Machine-learning estimates for materials that may not exist:

- monoclinic MnCsO3 [#15]: ML-r2SCAN+U hole mass 11.4 m_e
- orthorhombic Al2MgSb2S [#36]: ML-DFT-HSE06 formation energy -0.60 eV/atom
- P-3m1 Ta2C(01-11) on I41/a SrWO4(001): ML-r2SCAN+rVV10 with HSE06 band edges (remark: this method failed a lab check) electron barrier 1.15 eV
- trigonal Nb3Ta3Mg3O11 [#156], (11-20) surface plane: ML-DFT-r2SCAN ionization energy 3.50 eV
- orthorhombic VNb2O4 [#60]: ML-r2SCAN+U+rVV10 static dielectric constant 14.8
- monoclinic Na4Ga6Si3NiS18 [#12]: ML-GW (G0W0 from HSE06) estimated band gap 3.54 eV
- Y(0001)/CrB-structured NbB(111) interface: ML-r2SCAN+rVV10 (remark: this method failed a lab check) work of separation 3.35 J/m²
- HfW2/BP(110): ML-r2SCAN with HSE06 band edges (remark: this method failed a lab check) electron barrier 1.13 eV